Estimates for ideal, clean interfaces

When La4Ti3O12(01-12) [R-3] covered by Hf(0001) [P6_3/mmc] is calculated with ML-predicted r2SCAN+rVV10 (remark: this method failed a lab check: work of separation), the work of separation is 2.22 J m⁻². When NdTe(100) [Fm-3m] covered by YSi2(10-10) [P6/mmm] is calculated with ML-predicted r2SCAN+rVV10, the work of separation is 1.14 J m⁻². When BaZnF4(110) [Cmc2_1] covered by Pt(111) [Fm-3m] is calculated with ML-predicted r2SCAN+rVV10 (remark: this method failed a lab check: work of separation), the work of separation is 0.63 J m⁻². We ran ML-predicted r2SCAN+rVV10 on ScAl3(110) [Pm-3m] covered by Mo5Si3(110) [I4/mcm] and found that its work of separation is 3.06 J m⁻². We ran ML-predicted r2SCAN+rVV10 on CuNbO3(110) [C2/m] covered by VN(100) [Fm-3m] (remark: this method failed a lab check: work of separation) and found that its work of separation is 1.07 J m⁻². When Cmcm ZrGe2(021) on F-43m InP(110) is calculated with ML-predicted r2SCAN+rVV10 (remark: this method failed a lab check: work of separation), the work of separation is 1.06 J m⁻². When Ni(111) on TaN-ended TaN(10−11) (tungsten carbide structure) is calculated with ML-predicted r2SCAN+rVV10 (remark: this method has passed no lab check, and failed one on pairs that react), the work of separation is 3.91 J m⁻². When CuAu3(110) [Pm-3m] covered by FePt(100) [P4/mmm] is calculated with ML-predicted r2SCAN+rVV10, the work of separation is 3.38 J m⁻². When SrHg(110) [Pm-3m] covered by MoSi2(001) [I4/mmm] is calculated with ML-predicted r2SCAN+rVV10, the work of separation is 1.98 J m⁻². We ran ML-predicted r2SCAN+rVV10 on CdSe(10-10) [P6_3mc] covered by WN(0001) [P-6m2] (remark: this method failed a lab check: work of separation) and found that its work of separation is 1.98 J m⁻². We ran ML-predicted r2SCAN+rVV10 on VRh3(110) [Pm-3m] covered by YCu5(10-10) [P6/mmm] and found that its work of separation is 3.94 J m⁻². When I213 Hg3S2Cl2(100) on F-43m SiC(110) is calculated with ML-predicted r2SCAN+rVV10, the work of separation is 1.71 J m⁻². We ran ML-predicted r2SCAN+rVV10 on Cu2ZnGeSe4(101) [I-42m] covered by Zr2InN(0001) [P6_3/mmc] (remark: this method failed a lab check: work of separation) and found that its work of separation is 3.34 J m⁻². When K2Te(111) [Fm-3m] covered by La4Ti3O12(0001) [R-3] is calculated with ML-predicted r2SCAN+rVV10, the work of separation is 0.96 J m⁻². We ran ML-predicted r2SCAN+rVV10 on SnO2(101) [P4_2/mnm] covered by WN(10-10) [P-6m2] (remark: this method failed a lab check: work of separation) and found that its work of separation is 1.69 J m⁻². We ran ML-predicted r2SCAN+rVV10 on ZrO2(100) [P4_2/nmc] covered by Bi2SiO5(100) [Cmc2_1] and found that its work of separation is 1.61 J m⁻². We ran ML-predicted r2SCAN+rVV10 on CdGeAs2(100) [I-42d] covered by PrH2(110) [Fm-3m] (remark: this method failed a lab check: work of separation) and found that its work of separation is 1.56 J m⁻². When an Ir(001) coating on Nb-ended Nb2AlC(0001) is calculated with ML-predicted r2SCAN+rVV10 (remark: this method has passed no lab check, and failed one on pairs that react), the work of separation is 7.04 J m⁻². We ran ML-predicted r2SCAN+rVV10 on CuAl2(101) [I4/mcm] covered by MgPd(111) [Pm-3m] and found that its work of separation is 3.03 J m⁻². When NbB(001) [Cmcm] covered by W(100) [Im-3m] is calculated with ML-predicted r2SCAN+rVV10, the work of separation is 5.86 J m⁻². We ran ML-predicted r2SCAN+rVV10 on InI(111) [Cmcm] covered by Tl2PtCl6(110) [Fm-3m] and found that its work of separation is 0.26 J m⁻². We ran ML-predicted r2SCAN+rVV10 on LaSb(100) [Fm-3m] covered by CoSi2(111) [Fm-3m] and found that its work of separation is 1.65 J m⁻². We ran ML-predicted r2SCAN+rVV10 on C2/m Nb6C5(021) on Fm-3m Rh(111) and found that its work of separation is 3.99 J m⁻². We ran ML-predicted r2SCAN+rVV10 on LiPd(0001) [P-6m2] covered by Ru(0001) [P6_3/mmc] and found that its work of separation is 3.81 J m⁻². We ran ML-predicted r2SCAN+rVV10 on YB6(111) [Pm-3m] covered by Na(110) [Im-3m] and found that its work of separation is 0.83 J m⁻². We ran ML-predicted r2SCAN+rVV10 on TaP(001) [I4_1md] covered by PrH2(111) [Fm-3m] and found that its work of separation is 2.89 J m⁻². When NaYS2(10-14) [R-3m] covered by Sb2S3(101) [Pnma] is calculated with ML-predicted r2SCAN+rVV10, the work of separation is 0.51 J m⁻². We ran ML-predicted r2SCAN+rVV10 on I4/mcm Ta2B(001) on I41/amd Mo2N(100) and found that its work of separation is 5.19 J m⁻². We ran ML-predicted r2SCAN+rVV10 on RuO2(110) [P4_2/mnm] covered by LaCd(100) [Pm-3m] and found that its work of separation is 4.55 J m⁻². When a Fe(110) coating on NbN(110) is calculated with ML-predicted r2SCAN+rVV10 (remark: this method has passed no lab check, and failed one on pairs that react), the work of separation is 4 J m⁻². When YSi2(10-11) [P6/mmm] covered by SrPd5(11-21) [P6/mmm] is calculated with ML-predicted r2SCAN+rVV10, the work of separation is 3.12 J m⁻². We ran ML-predicted r2SCAN+rVV10 on YIr2(111) [Fd-3m] covered by Mg(10-10) [P6_3/mmc] and found that its work of separation is 2.87 J m⁻².